Surrogate-model predictions

crystal	symmetry	system	method	remark	result
zinc-blende gallium(III) antimonide	-	substitutional Cl impurity at the Sb site adjacent to a substitutional Hf impurity at the Ga site	ML-HSE06	-	pairing energy for (Cl_Sb-Hf_Ga) (q = +2) from Cl_Sb (q = +1) + Hf_Ga (q = +1) (isolated defects minus complex) 0.17 eV
zinc-blende SiGe	F-43m	substitutional Na impurity at the Si site adjacent to a substitutional P impurity at the Si site, alloy in an ordered configuration	surrogate HSE06	-	pairing energy for (Na_Si-P_Si) (q = -2) from Na_Si (q = -3) + P_Si (q = +1) (isolated defects minus complex) 0.94 eV
wurtzite AlN	P63mc	Ga on Al's site next to Nb on Al's site	estimated HSE06	shallow levels aren't counted	(+2/+1) defect level above the top of the valence band 3.01 eV
rutile (titania)	-	native Ti interstitial adjacent to a vanadium interstitial	ML-estimated HSE06	-	pairing energy for (Ti_i-vanadium_i) (q = +3) from Ti_i (q = +2) + vanadium_i (q = +1) (isolated defects minus complex) 0.68 eV
GeO2	P3121	B migration by the interstitial mechanism, α-quartz, charge +3	ML-r2SCAN	-	migration barrier 0.82 eV
m-zirconium oxide	-	substitutional As impurity at the Zr site adjacent to a F interstitial	ML-HSE06	shallow levels aren't counted	(+2/+1) defect level above the top of the valence band 0.35 eV
diamond cubic elemental silicon	-	Co interstitial adjacent to a H interstitial	ML-estimated HSE06	-	pairing energy for (Co_i-H_i) (q = +2) from Co_i (q = +1) + H_i (q = +1) (isolated defects minus complex) -0.2 eV
cubic gallium(III) phosphide	-	substitutional Re impurity at the Ga site adjacent to a P monovacancy	ML-estimated HSE06	-	pairing energy for Fermi level at the valence band maximum (isolated defects minus complex) -0.43 eV
wurtzite gallium(III) nitride	-	migration of the P interstitial, +1 charge state	ML-r2SCAN	-	migration barrier 1.26 eV
NiSi2	Fm-3m	Mn migration by the vacancy mechanism, fluorite-type, on Si's site, paired with a vacancy of Si	ML-predicted r2SCAN	-	migration barrier 2.04 eV
alpha-aluminium oxide	-	Al monovacancy adjacent to a native O interstitial	ML-estimated HSE06	-	pairing energy for (V_Al-O_i) (q = +3) from V_Al (q = +2) + O_i (q = +1) (isolated defects minus complex) 1.71 eV
zircon-type ZrSiO4	-	migration of the Pd interstitial, +2 charge state	ML-estimated r2SCAN	-	migration barrier 0.82 eV
tetragonal rutile stannic oxide	-	substitutional Al impurity at the Sn site adjacent to a substitutional Ca impurity at the Sn site	ML-HSE06	-	pairing energy for (Al_Sn-Ca_Sn) (q = -3) from Al_Sn (q = -1) + Ca_Sn (q = -2) (isolated defects minus complex) -0.71 eV
wurtzite beryllia	P63mc	substitutional Mo impurity at the Be site adjacent to a substitutional W impurity at the Be site	ML-HSE06	shallow levels aren't counted	(+1/0) defect level above the top of the valence band 5.57 eV
rhombohedral perovskite lanthanum aluminum oxide	-	substitutional N impurity at the O site adjacent to a substitutional Si impurity at the Al site	estimated HSE06	shallow levels aren't counted	(+4/+2) defect level above the top of the valence band 1.06 eV
monoclinic HfO2	P21/c	Ba on Hf's site next to interstitial Co	ML-estimated HSE06	-	pairing energy for (Ba_Hf-Co_i) (q = 0) from Ba_Hf (q = -2) + Co_i (q = +2) (isolated defects minus complex) 1.31 eV
hexagonal boron nitride	-	substitutional Ni impurity at the B site adjacent to a Na interstitial	ML-predicted HSE06	-	pairing energy for (Ni_B-Na_i) (q = -2) from Ni_B (q = -2) + Na_i (q = 0) (isolated defects minus complex) 3.27 eV
Au	Fm-3m	Ge migration by the vacancy mechanism, fcc, on Au's site, paired with a vacancy of Au	surrogate r2SCAN	-	migration barrier 0.29 eV
B1 magnesia	-	substitutional Cl impurity at the O site adjacent to a C interstitial	ML-HSE06	-	pairing energy for Fermi level at the valence band maximum (isolated defects minus complex) -1.59 eV
alpha-quartz silicon dioxide	P3221	substitutional C impurity at the Si site adjacent to a substitutional K impurity at the Si site	ML-predicted HSE06	shallow levels aren't counted	(−1/−2) defect level below the bottom of the conduction band 4.42 eV
HfZrO4 (hafnium zirconate)	Pc	substitutional Sc impurity at the Zr site adjacent to an O monovacancy, alloy in an ordered configuration	ML-predicted HSE06	-	pairing energy for Fermi level at the conduction band minimum (isolated defects minus complex) -0.29 eV
wurtzite zinc(II) oxide	-	migration of the P interstitial, +1 charge state	estimated HSE06	-	migration barrier 1.26 eV
cubic indium(III) phosphide	F-43m	substitutional Al impurity at the In site adjacent to a substitutional Mg impurity at the In site	ML-estimated HSE06	-	pairing energy for (Al_In-Mg_In) (q = -1) from Al_In (q = 0) + Mg_In (q = -1) (isolated defects minus complex) -0.01 eV
Y3Al5O12	Ia-3d	Ca migration by the interstitial mechanism, garnet, charge +2	ML-estimated r2SCAN	-	migration barrier 0.91 eV
diamond-cubic Ge	Fd-3m	vacancy of Ge next to interstitial K	ML-HSE06	-	pairing energy for (V_Ge-K_i) (q = -2) from V_Ge (q = -3) + K_i (q = +1) (isolated defects minus complex) 1.39 eV
Ga2O3	C2/m	H migration by the interstitial mechanism, β-phase, charge -1	ML-estimated r2SCAN	-	migration barrier 0.95 eV
bixbyite indium sesquioxide	Ia-3	substitutional Cl impurity at the O site adjacent to a substitutional Ga impurity at the In site	ML-predicted HSE06	-	pairing energy for (Cl_O-Ga_In) (q = +1) from Cl_O (q = +1) + Ga_In (q = 0) (isolated defects minus complex) 0.41 eV
beta-trisilicon tetranitride	P63/m	substitutional Al impurity at the Si site adjacent to a substitutional Li impurity at the Si site	estimated HSE06	-	pairing energy for (Al_Si-Li_Si) (q = -3) from Al_Si (q = -1) + Li_Si (q = -2) (isolated defects minus complex) -0.86 eV
bixbyite yttrium(III) oxide	-	migration of the W interstitial, neutral	ML-predicted r2SCAN	-	migration barrier 1.95 eV
3C-SiC	F-43m	As on Si's site next to interstitial F	ML-HSE06	-	pairing energy for (As_Si-F_i) (q = +2) from As_Si (q = +1) + F_i (q = +1) (isolated defects minus complex) -0.46 eV
rhombohedral yttrium oxide fluoride	-	migration of the Hf interstitial, +4 charge state	estimated r2SCAN	-	migration barrier 2.13 eV
WSe2	P63/mmc	vanadium migration by the interstitial mechanism, bulk 2H, charge +1	ML-HSE06	-	migration barrier 1.25 eV